Estimates from a network trained on simulations for possibly hypothetical materials (not calculations):

crystal  symmetry  system  theory  result
W$_2$AuP$_3$(21$\bar{3}$0)  #187  -  an ML model of the study of adsorption in HSE06+D4 (starting from r²SCAN's structures)  HSE06+D4 adsorption energy of oxygen -0.92 eV
Ta7C3  Pnma  (001) surface  an ML model of the study of adsorption in HSE06 (starting from r²SCAN's structures)  HSE06 ΔE$_{ads}$(O) -2.85 eV
BaTbRbTe3  Cmcm  (110) surface  an ML model of the study of adsorption in HSE06+D4 (starting from r²SCAN+rVV10's structures)  adsorption energy E$_{ads}$ of CO calculated using HSE06 with the D4 dispersion correction -0.42 eV
BaGe$_2$O$_4$(111)  #65  -  an ML model of the study of adsorption in HSE06 (starting from r²SCAN+rVV10's structures)  ΔE$_{ads}$(CO) at the HSE06 level -0.33 eV
Hf$_3$ZrNi$_4$Pd$_2$(11$\bar{2}$0)  #189  -  ML-RPBE  RPBE E$_{ad}$(CO) -1.83 eV
Ba4ZrP4  P42/nmc  (110) surface  ML-RPBE  RPBE E$_{ad}$(CO) -0.41 eV
Fe$_3$Si (triiron silicide)  #225  (110) surface plane  ML-RPBE  energy of hydrogen adsorption with the revised Perdew–Burke–Ernzerhof (RPBE) functional -0.67 eV
TeIrSe  Fddd  (110) surface  an ML model of the study of adsorption in HSE06 (starting from r²SCAN's structures)  HSE06 ΔE$_{ads}$(N) 1.62 eV
Mo$_5$RhIr$_4$(113)  #123  -  ML-r2SCAN  DFT-r2SCAN adsorption energy of atomic nitrogen -1.59 eV
Ti$_3$CuAl$_4$(104)  #123  -  an ML model of the study of adsorption in HSE06 (starting from r²SCAN's structures)  HSE06 ΔE$_{ads}$(N) -2.37 eV
ZrNb$_2$Mo$_2$(001)  #63  -  ML-RPBE  energy of hydrogen adsorption with the revised Perdew–Burke–Ernzerhof (RPBE) functional -0.87 eV
SiPbO$_3$(0001)  #148  -  an ML model of the study of adsorption in HSE06 (starting from r²SCAN's structures)  HSE06 ΔE$_{ads}$(F) 1.94 eV
Ca$_2$Ni$_3$Ga(10$\bar{1}$2)  #194  -  ML-RPBE  energy of nitrogen adsorption with the revised Perdew–Burke–Ernzerhof (RPBE) functional -0.60 eV
SrMg$_2$Zn$_2$(100)  #12  -  ML-BEEF-vdW, on RPBE's structures  BEEF-vdW-computed energy of adsorption for CO -0.67 eV
In$_2$AsS(110)  #123  -  an ML model of the study of adsorption in HSE06+D4 (starting from r²SCAN's structures)  HSE06+D4 adsorption energy of nitrogen 1.75 eV
SrY2MgO5  Pna21  (210) surface  ML-RPBE  RPBE E$_{ad}$(CO) -0.63 eV
Rh$_2$GaSn(104)  #123  -  ML-BEEF-vdW, on RPBE's structures  BEEF-vdW-computed energy of adsorption for CO -1.26 eV
NdCo2Sn2 (0 0 1)  I4/mmm, tetragonal  -  ML-r2SCAN  DFT-r2SCAN adsorption energy of atomic sulfur -2.21 eV
Fe$_{13}$Rh$_3$(110)  #123  -  ML-r2SCAN  DFT-r2SCAN adsorption energy of atomic hydrogen -0.76 eV
Sn$_2$GeOsS$_4$(010)  #1  -  an ML model of the study of adsorption in HSE06+D4 (starting from r²SCAN's structures)  HSE06+D4 adsorption energy of oxygen 0.99 eV
ordered Pd$_2$In$_{0.5}$Al$_{0.5}$(210)  #11  -  an ML model of the study of adsorption in HSE06+D4 (starting from r²SCAN's structures)  HSE06+D4 adsorption energy of oxygen 0.26 eV
TlSn$_2$(131)  #70  -  ML-r2SCAN  DFT-r2SCAN adsorption energy of atomic oxygen 0.59 eV
CrAuGa$_2$(111)  #123  -  ML-RPBE  RPBE E$_{ad}$(CH$_3$) 0.99 eV
FeAuAg4  P-1  (010) surface  ML-RPBE  RPBE E$_{ad}$(OH) 0.49 eV
Mn$_4$Cr$_2$Co$_3$S$_{12}$(332)  #140  -  an ML model of the study of adsorption in HSE06+D4 (starting from r²SCAN's structures)  HSE06+D4 adsorption energy of hydrogen -0.33 eV
Ta$_2$Cu$_2$In(103)  #129  -  an ML model of the study of adsorption in HSE06 (starting from r²SCAN's structures)  ΔE$_{ads}$(OH) at the HSE06 level -1.71 eV
Zr$_4$N$_3$(110)  #132  -  ML-r2SCAN  DFT-r2SCAN adsorption energy of atomic sulfur -3.76 eV
SrO (strontia)  #225  (100) surface plane  ML-RPBE  energy of hydrogen adsorption with the revised Perdew–Burke–Ernzerhof (RPBE) functional 1.08 eV
AgCu$_8$(0001)  #164  -  ML-r2SCAN  DFT-r2SCAN adsorption energy of atomic sulfur -1.32 eV
Sc$_8$C$_3$O(0001)  #166  -  ML-RPBE  energy of hydrogen adsorption with the revised Perdew–Burke–Ernzerhof (RPBE) functional -1.19 eV
Mg$_2$MnRh$_5$B$_2$(210)  #127  -  ML-r2SCAN  DFT-r2SCAN adsorption energy of atomic oxygen -1.01 eV
Ti2Ir6B  Fm-3m  (100) surface  ML-RPBE  energy of sulfur adsorption with the revised Perdew–Burke–Ernzerhof (RPBE) functional -2.49 eV